Wherever a method is named below, the value is a machine-learned estimate of what it would give, not a calculation or measurement. Some random noise has been added.

What does ML-HSE give for the E_bind (neutral defects, positive means attraction) of a complex of an antimony-on-titanium substitution and the hydrogen interstitial in rutile (TiO2)? 0.79 eV.
As for S substituting for Ge at the junction of Ti₅Si₃ and Ge(110) (remark: an idealized interface), the interfacial segregation energy (energy at the preferred interface site, taking the semiconductor interior as zero) with ML-r²SCAN comes out at -3.1 eV.
Density functional theory with ML-r²SCAN puts the minimum segregation energy (interface minus semiconductor interior, at the most favourable site) for P on a host lattice site in the interfacial region of GdSi₂/Ge(111) (remark: an idealized interface) at about -1.4 eV.
The pairing energy (neutral defects, isolated defects minus complex) that ML-HSE assigns to a pair made of a F atom occupying a Si lattice site and a Cr atom occupying a Ge lattice site in zincblende SiGe (No. 216, ordered alloy structure) is about 1.8 eV.
With exchange and correlation described by ML-HSE, the E_bind (neutral defects, isolated defects minus complex) for Se substituting for Ge complexed with Bi substituting for Si (Se_Ge–Bi_Si) in zincblende Si0.5Ge0.5 (an ordered alloy) is 1.09 eV.
Question: For the K(110)/rock salt-type TaN(110) junction incorporating 0.83 ML of Zr (remark: this method has passed no lab check, and failed one on pairs that react), what is the separation energy per unit area (after relaxation, impurity kept on the side that minimizes the energy) in ML-r2SCAN+rVV10? Answer: 1.04 J/m2.
Our ML-HSE estimate of the interstitial trapping energy for an extra Pd atom between lattice sites added to a vacancy decorated with one Mg on adjacent substitutional sites in α-Ge (remark: all defects neutral) is about 2.1 eV.
